Estimated by a model fitted to DFT

Pnnm PtGe2(010) on Fd-3m LaNi2(100) / surrogate r2SCAN+rVV10 / work of separation (WoS) 2.7 J m-2
film of Ag(100) on PtSe2(0001) / surrogate r2SCAN+rVV10 / work of separation (WoS) 0.98 J m-2
film of Co2MnGa(100) on AgAlSe2(101) / surrogate r2SCAN+rVV10 (remark: this method failed a lab check: work of separation) / work of separation (WoS) 1.94 J m-2
film of NiGe(011) on Y2C(10-14) / surrogate r2SCAN+rVV10 / work of separation (WoS) 2.29 J m-2